According to ML-r²SCAN with HSE06 band edges, a zirconium-on-yttrium substitution in rhombohedral Y2C3N6 in R-3c (remark: further charges may be stable) has a transition level above valence band (0/-1) of 4.30 eV.
According to ML-r²SCAN with HSE06 band edges, a niobium-on-molybdenum substitution in orthorhombic MoMg3N4 in Pmn2_1 (remark: further charges may be stable) has a transition level above valence band (0/-1) of 0.82 eV.
According to ML-r²SCAN+rVV10 with HSE06 band edges, a lithium-on-sulfur antisite in cubic InLiS2 in Fd-3m (remark: further charges may be stable) has a transition level above valence band (0/-1) of 2.32 eV.
At the ML-DD-RSH-CAM level, an oxygen-site vacancy in rhombohedral ZnSb2O3Cl2 in R-3 (remark: further charges may be stable) shows a transition level above valence band (0/-1) of 4.25 eV.